Values estimated by a neural network for known or invented materials (not calculations).

[ML-r²SCAN] NaAgFe2S4 (No. 4): effective mass of electrons = 6.1 m_e
[ML-r²SCAN+rVV10, over all directions] C8H12N2NiO4S (Pmc21): effective mass of electrons = 13.4 m_e